orthorhombic Cu1 K1 Lu2 S4 in Cmcm by ML-r²SCAN → static dielectric constant κ 14
Nd2AlGaS6 in C2 by ML-r2SCAN+U and PBEsol+U → static dielectric constant κ 16
Na2MgZnP2O8 in P-1 by ML-r2SCAN0 → static dielectric constant κ 7
Pb4Hf3TiO12 in Cm by ML-r²SCAN → static dielectric constant κ 68
monoclinic N4 Ti3 in C2/m by ML-r²SCAN → static dielectric constant κ 156
triclinic Bi1 O2 Sc1 Se1 in P1 by ML-r²SCAN → static dielectric constant κ 36
Ba2CaGd6O12 in R-3 by ML-r²SCAN → static dielectric constant κ 22
tetragonal Tb1 Te4 Tl1 in P4/nbm by ML-r²SCAN → static dielectric constant κ 23
BaMg2TiGa2O8 in Pna21 by ML-r²SCAN → static dielectric constant κ 12
monoclinic Cd1 Mg2 Se3 in C2/m by ML-r²SCAN → static dielectric constant κ 22
monoclinic Ba1 Ca3 F40 Ti8 in Cm by ML-PBE0 → static dielectric constant κ 9
tetragonal ordered Mg0.8Hg0.2Te in P43 by ML-r2SCAN and r2SCAN+rVV10 → static dielectric constant κ 9
tetragonal Ba2 Ga1 O6 Ta1 in I4/m by ML-r2SCANh → static dielectric constant κ 26
monoclinic Pb4(CO3)Br6·H2O in P21/m by ML-r2SCAN and r2SCAN+rVV10 → static dielectric constant κ 31
triclinic As8 Ge16 P24 Pb1 Zn15 in P1 by ML-r2SCAN and r2SCAN+rVV10 → static dielectric constant κ 14
Rb12Na4Sn3PbS16 in C2/m by ML-r²SCAN → static dielectric constant κ 8
tetragonal As2 Gd1 O8 Pr1 in I41/amd by ML-r²SCAN → static dielectric constant κ 10
monoclinic Ba2 F6 O1 Ti1 in C2/m by ML-r2SCAN+U and HSE06 → static dielectric constant κ 12
Cs2HgS in Fm-3m by ML-r2SCAN and r2SCAN+rVV10 → static dielectric constant κ 11
monoclinic Mg1 O6 Sr2 W1 in P21/c by ML-HSE → static dielectric constant κ 21
KBa7Fe2Ti3P3O24 in R3m by ML-PBEsol+U → static dielectric constant κ 31
tetragonal B1 N2 P1 in I-42d by ML-r²SCAN → static dielectric constant κ 9
AlO(OH) in Pnma by ML-r²SCAN → static dielectric constant κ 8
SrCa3Hg2Te2O10 in P-1 by ML-r2SCAN and HSE06 → static dielectric constant κ 12